Estimates for ideal, clean interfaces

surrogate r²SCAN+rVV10 gives Al<sub>3</sub>Sc(111) on a HfSi<sub>2</sub>(111) substrate (remark: this method has passed no lab check, and failed one on pairs that react) an ideal work of separation of 2.34 J/m².